Estimates for ideal, clean interfaces

Compound; Method; Remark; Ideal work of separation [J/m^2]
ThNi2(0001) covered by Ta2Te3(20-1); ML-predicted r²SCAN+rVV10; -; 1.46
I4/mmm Y2BiO2(101) on Cmcm TaB(111); ML-predicted r²SCAN+rVV10; -; 1.95
Hf5Ge3(0001) covered by HfTe5(010); ML-predicted r²SCAN+rVV10; -; 1.76
RbBr(110) covered by Mo3Te4(10-11); ML-predicted r²SCAN+rVV10; this method failed a lab check: work of separation; 0.39